Approximate values from a learned model.

compound & symmetry & functional & remark & result \\
\hline
Y$_2$ZnS$_4$ thiospinel & - & ML-r2SCAN & - & electronic dielectric constant 5.82 \\
C$_6$H$_9$CdCl$_2$N$_3$O & P$\bar{1}$ & ML-r2SCAN+rVV10 & - & estimated E$_g$ 3.81 eV \\
Si(111)/CuGaO$_2$(01$\bar{1}$2) & - & ML-r2SCAN+rVV10 with HSE06 band edges & - & band offset VBM(Si) − VBM(CuGaO$_2$) 1.19 eV \\
amorphous Ni92Ti8 oxide & - & ML-r2SCAN+rVV10 & a learned potential made the glass & dens. 5.59 g/cc \\